ML estimates (not calculations)

Calculations on a (100)-oriented Zn₇NiXe₄F₄₀ surface [C2/m, #12] (from the bulk band edges) with ML-r2SCAN+U+rVV10 yield an E_vac − E_VBM of 9.06 eV.
Calculations on Tl₂Ge₂OF₈ [R3̄m, #166] with ML-r²SCAN (remark: without LO-TO splitting) yield an ω_max(Γ) of 754 cm-1.
Calculations on GeC [R3m] with ML-r²SCAN yield a static dielectric constant of 10.8.
Calculations on KNbO3/Ba0.5Pb0.5Zr0.5Ge0.5O3 on SrTiO3(001) with an ML model of a dielectric-dependent hybrid with spin–orbit coupling (remark: this method failed a lab check) yield a conduction-band offset (Ba₀.₅Pb₀.₅Zr₀.₅Ge₀.₅O₃ minus KNbO₃) of 2.02 eV.